Estimates, from a fitted model

For each compound: ML-estimated static dielectric constant; ML-estimated thermal conductivity λ [W/(m K)]
Fe2 Ge3 O12 Sr2 Ti1 15.9, 1.65
K6 Mg1 Na1 Sb3 10.7, 0.76
Bi1 Dy1 O3 30.5, 1.49
Ba1 O6 Sn1 Zr2 49.2, 1.96
Cu1 Mo1 Se4 12.1, 2.70
Ba1 O6 Sr2 W1 22.2, 1.54
Al1 Ba2 O6 Sb1 15.2, 5.9
Be0.2Mg0.8O (space group Fm-3m) 9.8, 18.2
Ba1 O3 Pd1 17.1, 3.78
GdYbO3 20.8, 3.67
Al0.9In0.1N 9.7, 18.9
Li1 Lu1 O2 12.8, 6.0
Fe1 Ge2 O7 Sr2 9.5, 2.11
LaRu2SBr7 8.2, 0.79
SrFe2.94Rh0.06V3O13 13.8, 3.00
Ba1 H2 O6 Ti2 27.4, 1.69
Au1 Cl7 Zr1 6.0, 1.21
NaTi2GaO6 24.1, 3.18
B5 Ba1 Br1 H2 O10 Zn1 6.6, 1.94
O6 Si1 Ta1 Tb1 19.6, 2.85
Ca2BiSbO6 22.3, 1.68
Fe1 Hf1 O6 Sr2 26.6, 3.60
Br4 Cs1 Ga1 5.5, 0.491
Bi(AlO2)3 12.5, 4.08